Machine-learning estimates for possibly hypothetical materials (not calculations)

Q: What does ML-r2SCAN+U and PBEsol+U give for CuGaCrO4 (#20)?
A: The ion-clamped dielectric constant is 6.36.